compound  space group  method  real part of the dielectric function at 633 nm
trigonal NTi$_{6}$  P$\bar{3}$1m  ML-DFT (r2SCAN)  2
Li2SnAl  F-43m  ML-DFT (r2SCAN)  10
orthorhombic Bi$_{3}$InSr$_{2}$  Fmmm  ML-DFT (r2SCAN)  1
Y2Mn3FeGe4  P-4m2  ML-DFT (r2SCAN)  4